These calculated values have been blurred a little, so none is exact

approximate HSE06 run on gallium(III) arsenide, antisite Ga on the As sublattice adjacent to an In-on-Ga substitution (Ga(As)–In(Ga)) finished: transition level below conduction band (-1/-2) = 0.32 eV
approximate HSE06 run on beta-trisilicon tetranitride, C-on-Si substitution adjacent to a N vacancy (C(Si)–V(N)) (remark: C_Si–v_N can rearrange into a lower defect) finished: transition level below conduction band (-1/-2) = 2.31 eV
approximate HSE06 run on monoclinic hafnium dioxide, In-on-Hf substitution adjacent to a Sc-on-Hf substitution (In(Hf)–Sc(Hf)) finished: transition level below conduction band (0/-1) = 4.59 eV
approximate HSE06 run on low quartz (silicon dioxide), P-on-Si substitution adjacent to a S-on-O substitution (P(Si)–S(O)) finished: transition level below conduction band (+1/-1) = 2.11 eV
approximate HSE06 run on HfZrO4 (Pc), Sc on Hf's site next to Sc on Hf's site, an ordered alloy finished: transition level below conduction band (0/-2) = 4.32 eV
approximate HSE06 run on zinc-blende ZnS, Na-on-Zn substitution adjacent to a Zn vacancy (Na(Zn)–V(Zn)) (remark: Na_Zn–v_Zn can rearrange into a lower defect) finished: transition level below conduction band (-1/-3) = 1.41 eV
approximate HSE06 run on wurtzite BeO (P63mc), Li on Be's site next to a vacancy of O (remark: Li_Be–v_O(-3) is lower with its parts further apart; some electrons of Li_Be–v_O(-4) may be the host's own; Li_Be–v_O(-4) has rearranged away from the named sites; Li_Be–v_O(-4) may not be converged) finished: transition level below conduction band (-3/-4) = 0.6 eV
approximate HSE06 run on cubic diamond (carbon), substitutional Si impurity adjacent to a substitutional Si impurity (Si(C)–Si(C)) finished: transition level below conduction band (+1/0) = 5.22 eV
approximate HSE06 run on hexagonal La2O3 (P-3m1), Al on La's site next to Zr on La's site finished: transition level below conduction band (+1/-1) = 0.81 eV
approximate HSE06 run on α-SnO (P4/nmm), Y on Sn's site next to Y on Sn's site finished: transition level below conduction band (+2/0) = -0.19 eV
approximate HSE06 run on wurtzite GaN (P63mc), S on N's site next to a vacancy of N (remark: S_N–v_N(+4) may not be converged; at or just beyond a band edge in HSE06) finished: transition level below conduction band (+4/+2) = 2.58 eV
approximate HSE06 run on β-Ga2O3 (C2/m), Al on Ga's site next to a vacancy of Ga (remark: Al_Ga–v_Ga(+1) can rearrange into a lower defect; Al_Ga–v_Ga can rearrange into a lower defect) finished: transition level below conduction band (+1/0) = 3.15 eV
approximate HSE06 run on elemental silicon, substitutional Sn impurity adjacent to Cl at an interstitial site (Sn(Si)–Cl(i)) (remark: Sn_Si–Cl_i(+1) is lower with its parts further apart) finished: transition level below conduction band (+1/0) = -0.12 eV
approximate HSE06 run on zinc telluride, Cl-on-Te substitution adjacent to a Cl-on-Te substitution (Cl(Te)–Cl(Te)) (remark: the host may rearrange around Cl_Te–Cl_Te(0)) finished: transition level below conduction band (+2/0) = 0.99 eV
approximate HSE06 run on monoclinic zirconium oxide, Cl-on-O substitution adjacent to a F-on-O substitution (Cl(O)–F(O)) finished: transition level below conduction band (0/-2) = -0.49 eV
approximate HSE06 run on InGaZnO4 (P2/m), vacancy of O next to a vacancy of Zn, an ordered alloy finished: transition level below conduction band (+2/+1) = 2.35 eV